Estimates, from a fitted model

Each compound, then its ML-estimated thermal conductivity [W m⁻¹ K⁻¹]
Dy0.6Sc0.4AlO3 is 4.25
NaAgSe is 0.78
Mg2Ge0.29Si0.71 is 4.00
CdSnN2 is 29.4
TiS2.99Se0.01 (P21/m) is 3.39
LiAlS2 is 10.4
PrCuSeO is 2.18
BaBiPbS3F (P4/nmm) is 0.72